These calculated values have been blurred a little, so none is exact

Crystal & System & Functional & Result \\
\hline
monoclinic hafnia & O vacancy neighboring Y substituting for Hf & approximate HSE06 & binding energy of the complex (positive if bound) for (Y_Hf-V_O)⁻¹ formed from Y_Hf⁻¹ + V_O⁰ -0.05 eV \\
Si (silicon) & Na in an interstitial position neighboring Ge on a lattice site & approximate HSE06 & binding energy of the complex (positive if bound) for neutral pair from neutral constituents -0.05 eV \\